# Estimates from a network trained on simulations for known or invented materials (not simulated directly)

Sr-Ir-In compound SrIr2In2 [I4/mmm, no. 139], (1 1 0) surface plane by ML-r²SCAN => work function 3.71 eV
cadmium zinc oxide CdZnO2 [Pna21, no. 33], absolute temperature 300 K by ML-r²SCAN => isotopically pure lattice thermal conductivity 8.6 W/(m K)
CaHf gate on a-HfO2 by ML-r²SCAN (remark: a learned potential made the glass; this method failed a lab check) => effective work function 3.27 eV
C12H8CuN4Zr2 [C2/c, no. 15] by ML-HSE06 => estimated band gap 2.49 eV
silver bismuth iridium oxide AgBi2IrO8 [Cmmm, no. 65] by ML-r²SCAN => formation energy -0.76 eV/atom
VN(100)–monolayer WS2 interface by ML-r²SCAN+rVV10 with HSE06 band edges (remark: this method failed a lab check) => electron barrier 0.30 eV
Mn4CoPd3 [Amm2], (010) surface by ML-r²SCAN => surface energy 1.70 J/m2
amorphous Ge53Si20Se16Te11 by ML-r²SCAN (remark: a learned potential made the glass) => static dielectric constant 18.9
monolayer MoTe2 on CoSi2(110) by ML-r²SCAN+rVV10 => unrelaxed work of separation 0.82 J/m²
C16H14N4O3S [P-1, no. 2] by ML-r²SCAN+rVV10 => hole mass 9.9 m_e
Co1 Ge1 S3 [P42/mnm, no. 136], Co vacancy, at the allowed chemical potentials that minimize its formation energy by ML-r²SCAN with HSE06 band edges (remark: further charges may be stable) => formation energy with Fermi level in mid gap 1.22 eV
cadmium zinc sulfide Cd3ZnS4 [P-43m, no. 215], (2 2 1) surface plane, from the bulk band edges by ML-r²SCAN+rVV10 => ionization potential 6.22 eV
titanium beryllium silicide TiBeSi [P63/mmc, no. 194] by ML-r²SCAN => formation energy -0.54 eV/atom
In7 La1 N8 Si3 Zr21 [P-1, no. 2], neutral N vacancy, under nitrogen-rich conditions by ML-r²SCAN => formation energy 4.07 eV
La-Ir-Pt-Ga compound LaIrPtGa2 [P4/nmm, no. 129] by ML-r²SCAN => plasma frequency 4.01 eV
glassy SiZrOxNy (Si:Zr = 94:6, O:N = 83:17) by ML-r²SCAN+rVV10 (remark: a learned potential made the glass) => density 2.54 g/cm³